Estimates for ideal, clean interfaces

At the surrogate r2SCAN+rVV10 level, Ni3P(100) [I-4] deposited on Nd(0001) [P6_3/mmc] shows a work of separation of 3.3 J/m².
At the surrogate r2SCAN+rVV10 level, WC-terminated ζ-Fe2N-structured W2C(110) covered by NiAl(110) (remark: this method has passed no lab check, and failed one on pairs that react) shows a work of separation of 3.3 J/m².
According to surrogate r2SCAN+rVV10, Ti(0001) [P6_3/mmc] deposited on MgNb2O6(100) [Pbcn] (remark: this method failed a lab check: work of separation) has a work of separation of 3 J/m².
At the surrogate r2SCAN+rVV10 level, andalusite-structured Al2SiO5(001) covered by Fe(110) (remark: this method failed a lab check: a work of adhesion's change between two substrates) shows a work of separation of 1.02 J/m².
At the surrogate r2SCAN+rVV10 level, LaGa2(0001) [P6/mmm] deposited on BaB2O4(11-20) [R3c] (remark: this method failed a lab check: work of separation) shows a work of separation of 1.2 J/m².
At the surrogate r2SCAN+rVV10 level, V3S(110) [I-42m] deposited on P(010) [Cmce] (remark: this method failed a lab check: work of separation) shows a work of separation of 1.87 J/m².
According to surrogate r2SCAN+rVV10, YCu5(10-10) [P6/mmm] deposited on Pd3Te2(010) [Cmcm] has a work of separation of 2.83 J/m².
At the surrogate r2SCAN+rVV10 level, W(111) [Im-3m] deposited on NdTe(100) [Fm-3m] shows a work of separation of 2.2 J/m².